Surrogate-model predictions

formula	functional	remark	work of separation [J/m²]
P63/mmc Ta2AlC(0001) on F-43m AlAs(111)B	ML-predicted r²SCAN+rVV10	this method failed a lab check: work of separation	3.5
hexagonal AlB2 (10-11) grown on rhombohedral PdCoO2 (01-12)	ML-predicted r²SCAN+rVV10	-	2.3